Estimates, from a fitted model

Columns: ML-estimated Young's modulus [GPa]; ML-estimated bulk modulus [GPa]
Fe2 Se4 W1 | 62 41.0
Co2 Nb1 O8 Ta1 (P42/mnm) | 254 197
EuMnSn | 71 44.7
Ce1.5Yb0.5PdS4O12 | 52 38.7
Ti0.885V0.0224Cr0.0896O0.0018 | 107 108
Ti2BS | 270 164
C3 Dy2 Fe2 | 174 151
Al1.02Fe0.834Cu0.1314Ag0.0146 (Pm-3m) | 220 154
Ga1 N3 Zr4 | 275 200
Pt4.4Rh1.6 | 217 266
Ti0.7Al0.3N | 452 273
Ti0.31Hf0.69C | 443 238
Ti0.55Ta0.44V0.01C0.7Sb0.3 | 276 189
C5 Hf1 Ta1 Ti1 V1 Zr1 | 437 248
Bi2 Br1 S4 Y1 | 56 43.3
C7 Cr4 N3 Ti6 | 425 268